Output of a DFT surrogate for real and hypothetical materials (not first-principles results)

With ML-r2SCAN, we obtain for Sr7H12Cl2 (No. 148) a static relative permittivity of 9.0.